Properties predicted by machine learning for possibly hypothetical materials (not simulated directly)

Calculations on glassy Si₃₂.₃Al₆.₂O₃₆.₉N₂₄.₆ with ML-r2SCAN+rVV10 (remark: a learned potential made the glass) yield a density ρ of 2.73 g/cc. With ML-r2SCAN meta-GGA, we obtain for As₂(SO₄)₃ (#14) an effective mass of holes of 5.8 m₀.